Surrogate-model predictions

| compound | space group | system | method | pairing energy (Fermi energy at the valence band edge, energy released on pairing) [eV] |
|---|---|---|---|---|
| diamond cubic silicon | Fd-3m | defect pair of a Si self-interstitial and a substitutional N atom (Si_i–N_Si) | estimated HSE06 hybrid DFT | 2.43 |